Approximate values from a learned model for possibly hypothetical materials (not calculations).

Compound & Space group & System & Method & Remark & Result \\
\hline
CuGaSiTe4 & I-4 & - & ML-r²SCAN and r²SCAN+rVV10 & - & static dielectric constant 12.0 \\
Sr$_2$Si$_3$NiGePt$_3$ & P-4m2 & - & ML-DFT (r2SCAN) & - & plasma frequency 4.77 eV \\
amorphous SiO2/HfO2 with an oxide layer of Al, at 10.9×10¹⁴ cations/cm² & - & - & ML-DFT (r2SCAN) & a learned potential made the glass; this method failed a lab check; the HfO2 is largely crystalline & threshold shift 0.200 V \\
HgNb2O6 & P1 & O migration by the vacancy mechanism, charge: -2, path: the easiest & ML-HSE06 on a learned potential's paths & - & migration barrier 0.77 eV \\
Pt$_7$Ni$_4$Li & P-1 & - & ML-DFT (r2SCAN) & - & shear modulus 81 GPa \\
SrSi7P10 & P1 & - & ML-r²SCAN+rVV10 & - & bulk modulus 58 GPa \\
Ga$_{0.75}$In$_{0.25}$As/ZnTe$_{0.0625}$Se$_{0.9375}$ heterostructure on a (001) GaAs substrate & - & - & ML-HSE06+SOC & this method failed a lab check & hole barrier from the first layer into the second 0.85 eV \\
kesterite ZnAg$_2$SiSe$_4$ & - & Zn-on-Si antisite defect & ML-hybrid DFT (HSE06) & further charges may be stable & transition level above valence band (0/-1) 0.42 eV \\